Machine-learning estimates, not calculations

compound	functional	remark	interfacial work of separation [J/m^2]
Pm-3m RuAl(110)/Pa-3 PdAs2(110)	ML-predicted r²SCAN+rVV10	-	2.9
I4_1/amd Sn(101)/P6_3/mmc Ti3Al(10-10)	ML-predicted r²SCAN+rVV10	-	2.9
P6_3/mmc Zr(0001)/C2/m SrBi2O4(100)	ML-predicted r²SCAN+rVV10	this method failed a lab check: work of separation	2.2
P4_2/mnm RuO2(101)/Cmcm YSi(001)	ML-predicted r²SCAN+rVV10	-	3.3
Cmce BaB2Se6(001) on P-4m2 Ga2AsP(112) [zincblende (110)]	ML-predicted r²SCAN+rVV10	-	0.3
Im-3m Ta(100)/R-3m KYS2(10-14)	ML-predicted r²SCAN+rVV10	this method failed a lab check: work of separation	1.2
P4/mmm PdHg(111)/Fm-3m Co2FeAl(100)	ML-predicted r²SCAN+rVV10	-	3.3
Fm-3m NbN(100)/P6_3/mmc CrSb(10-10)	ML-predicted r²SCAN+rVV10	-	0.9
Fm-3m Yb(100) on I-43d Sc4C3(100)	ML-predicted r²SCAN+rVV10	this method failed a lab check: work of separation	1.9
R-3m CdCl2(0001)/P-3m1 Nd2O3(0001)	ML-predicted r²SCAN+rVV10	-	0.4
P6_3/mmc Ti3SiC2(0001)/P-3m1 Ge2As2Te5(0001)	ML-predicted r²SCAN+rVV10	this method failed a lab check: work of separation	2.6
Fm-3m Al(100) on P-31c Ti3O(0001)	ML-predicted r²SCAN+rVV10	-	3.7